ML-DFT (r2SCAN) predicts that Sr3Zr2Si3O13 (No. 13) has a conduction-band effective mass of 5 m_0. ML-DFT (r2SCAN) predicts that NaAlSi3O8 (No. 2) has a static dielectric constant κ of 5.5. ML-DFT (r2SCAN) gives Ti2Pd2ScSb (No. 122) (remark: without LO-TO splitting) a highest optical phonon frequency at Γ of 265 1/cm. ML-DFT (r2SCAN) gives Ni3AuSi4 (No. 139) a shear modulus of 55 GPa.